Machine-learning estimates, not calculations

Formula	Symmetry	System	Functional	Remark	Result
4H-SiC	P63mc	Ge on Si's site next to Pd on C's site	surrogate HSE06	shallow levels aren't counted	(2+/+) thermodynamic transition level above the valence band edge 0.5 eV
orthorhombic Si2N2O	Cmc21	Cu_i migration, q = -1	ML-estimated r2SCAN	-	migration barrier 0.43 eV
θ-Al2O3	C2/m	W_i migration, q = +1	ML-predicted r2SCAN	-	migration barrier 0.84 eV
HfZrO4	Pc	Fe_Hf-In_Zr complex, alloy in an ordered configuration	ML-estimated HSE06	shallow levels aren't counted	(0/−) thermodynamic transition level above the valence band edge 0.98 eV
beta-Si3N4	-	Al_Si-La_Si complex	surrogate HSE06	shallow levels aren't counted	(0/−) thermodynamic transition level above the valence band edge 1.12 eV
rhombohedral LaAlO3	R-3c	Cl_O-Ge_Al complex	surrogate HSE06	shallow levels aren't counted	(+/0) thermodynamic transition level above the valence band edge 5.1 eV
h-BN	P63/mmc	Be on B's site next to P on N's site	ML-predicted HSE06	-	E_bind (Be_B[0] + P_N[2+] + h⁺ -> (Be_B-P_N)[3+], positive if bound) 3.7 eV
monoclinic HfO2	P21/c	Fe_Hf-Na_i complex	ML-HSE06	shallow levels aren't counted	(2+/+) thermodynamic transition level above the valence band edge 0.41 eV
LiTaO3	R3c	Fe migration by the interstitial mechanism, rhombohedral, charge +3	estimated r2SCAN	-	migration barrier 1.91 eV
rutile (TiO2)	-	Ba_Ti-Nb_Ti complex	ML-estimated HSE06	shallow levels aren't counted	(2+/+) thermodynamic transition level above the valence band edge 0.32 eV
c-BAs	-	Cl_As-H_i complex	ML-estimated HSE06	-	E_bind (Cl_As[+] + H_i[0] -> (Cl_As-H_i)[+], positive if bound) 1.97 eV
bixbyite Sc2O3	-	Vac_O-Mn_i complex	estimated HSE06	-	E_bind (neutral pair from neutral constituents, positive if bound) 0.99 eV
tetragonal SrTiO3	I4/mcm	Se_i migration, q = +2	ML-predicted r2SCAN	-	migration barrier 1.12 eV
C	Fd-3m	Ga on C's site next to interstitial F	ML-predicted HSE06	-	E_bind (p-type limit, E_F = E_v, positive if bound) 2.59 eV
monoclinic ZrO2	P21/c	In on Zr's site next to interstitial H	estimated HSE06	shallow levels aren't counted	(0/2−) thermodynamic transition level above the valence band edge 4.27 eV
zincblende GaAs	F-43m	Na_Ga-Vac_Ga complex	surrogate HSE06	shallow levels aren't counted	(3−/4−) thermodynamic transition level above the valence band edge 1.15 eV